Estimates from a network trained on simulations for possibly hypothetical materials (not first-principles results)

formula; space group; system; functional; remark; result
Mn₁₁Au; No. 71; -; ML-DFT-r2SCAN; -; theoretical density 7.54 g cm⁻³
LiHgVO₄; No. 63; -; ML-r²SCAN+U; -; FM stabilisation energy against the most favourable competing order -2 meV per magnetic atom
V₃Sn on ZnTe(110); -; -; ML-r²SCAN with HSE06 band edges; this method failed a lab check; p-type Schottky barrier height 0.88 eV
LaZrInAl; P4mm; -; ML-DFT-r2SCAN; -; interconnect figure of merit ρλ 16.8 ×10⁻¹⁶ Ω m²
Mg2NiSbO6; P21/m; at 300 K; ML-r²SCAN+U; -; frequency below which phonons contribute 90% of κL 227 cm-1
Ca₃HfMg₂Al₁₁Pt; No. 164; -; ML-DFT-r2SCAN; -; unscreened intraband plasma energy 3.80 eV
NaMgIrH6; R-3m; -; ML-DFT-HSE06; -; predicted SOC-corrected band gap 4.63 eV
amorphous Ge₂₄Si₃₆As₄₀; -; -; ML-r²SCAN+rVV10; a learned potential made the glass; average CN 3.9
Sr₂SmSbO₆; No. 14; -; ML-r²SCAN and HSE06; -; electronic dipole polarizability 16.0 Å³ per formula unit
NiAl5; P6322; -; ML-DFT-r2SCAN; -; ΘD from the first moment of the phonon DOS 462 K
N8H6F3IO6S; P-1; -; ML-r²SCAN+rVV10 shifted to the HSE06 gap; -; predicted absorption edge offset above Eg 0.057 eV
Ba₃Sc₂WO₉; No. 164; -; ML-r²SCAN shifted to the HSE06 gap; -; direct optical absorption onset E_onset at 1 μm⁻¹ 4.16 eV
Sb(0001) deposited on zircon-type ScPO₄(100); -; -; ML-r²SCAN+rVV10; this method failed a lab check; Young–Dupré contact angle 94 degrees
Y₃NiSn₃PdPt; No. 189; -; ML-DFT-r2SCAN; -; spectral reflectance R(λ) at 633 nm 53.0 %
Sr₃Ti₂O₅; No. 71; -; ML-DFT-r2SCAN; -; cell volume per atom 15.0 Å^3/atom
CaSr₃S₄; No. 65; -; ML-DFT-HSE06; -; refractive index 2.06
Ga₇WN₁₆; No. 1; -; ML-DFT-r2SCAN; -; cell volume per atom 11.3 Å^3/atom
Ba₃Sr₃S₆N₂O₅; No. 7; -; ML-r²SCAN+rVV10; -; splitting of the top two valence bands 0.004 eV
AlCr₄Sn₂Se₉S; No. 160; -; ML-r²SCAN+rVV10; -; phonon free energy Fph(100 K) 27.6 meV/atom
cubic TiN(100) with a cubic SrHg(110) overlayer; -; -; ML-r²SCAN+rVV10; -; Φ(SrHg) − Φ(TiN) 0.10 eV
LaRh₂B₂C; No. 139; -; ML-DFT-r2SCAN; -; unscreened intraband plasma energy 4.57 eV
EuPtCuGa₂; No. 129; -; ML-DFT-r2SCAN; -; hyperbolic spectral bandwidth Δ(ħω) 0.000 eV
Y₇Mg₈Sc₁₄Ga₇Rh₂₈; No. 119; -; ML-DFT-r2SCAN; -; plasmonic figure of merit −ε′/ε″ at 633 nm 0.21
Mg₂Rh₃Sn₃; No. 47; -; ML-DFT-r2SCAN; -; imaginary part of the interband dielectric function at 0.5 eV 56